Estimates, from a fitted model

For each compound: ML-estimated polycrystalline Young's modulus [GPa]; ML-estimated thermal expansion coefficient α [10⁻⁶/K]; ML-estimated highest phonon frequency [cm⁻¹]; ML-estimated total thermal conductivity [W/(m K)]; ML-estimated heat of formation [eV/atom]
Ce3SBi5: 68 15.8 219 2.8 -1.07
Sr3Mn(CN)3: 67 14.8 1987 2.5 -0.67
titanium zirconium boride (Ti0.8Zr0.2B2): 555 6.8 874 90 -1.07
SiV: 285 10.1 493 22 -0.52
K2Fe3As3: 58 22.3 299 4.3 -0.38
ZrTaTiNbHC5 (Fm-3m): 405 7.7 1145 18 -0.67
aluminum cobalt tungsten chloride (Al0.768Co6.32W0.88Cl0.032): 264 11.0 314 20 -0.10
NbCr2SbO8: 275 5.0 850 5.1 -2.31
gallium selenide (Ga4Se3): 63 13.8 279 1.6 -0.59
PNbAl2O8: 116 4.7 1171 3.4 -3.03
Nb2AlRu intermetallic: 240 7.6 356 20 -0.43
terbium zinc calcium phosphide (TbZnCa2P3): 100 12.6 334 1.9 -1.27
CeFe4Bi12: 70 17.4 181 1.3 -0.04
TiH4CN4: 42.0 20.3 3910 3.3 -0.38
LiHfZrTaVC5: 359 8.1 835 14 -0.69
TiTa4OSi4 (#225): 310 8.2 579 12 -0.93
LiNdSiGe2: 95 14.1 411 15 -0.57
molybdenum antimonide (Mo5Sb3): 193 9.0 280 14 -0.07
Hf3Si3Ru2: 267 8.5 430 10 -0.93
Li2Mn2CdNi2Sn3: 92 18.3 337 16 -0.25
aluminum cadmium copper telluride (AlCdCuTe3): 52 8.1 316 1.6 -0.47
Hf0.8W0.2N0.935: 381 7.3 587 17 -1.61
Ni4Sb9.8Sn2.2: 105 12.8 222 18 -0.20
Sm3SbO7 (#225): 205 8.8 755 1.7 -3.23